AlLuSi₂(130) surface (Cmcm)
functional: ML-RPBE
energy of sulfur adsorption with the revised Perdew–Burke–Ernzerhof (RPBE) functional: -1.6 eV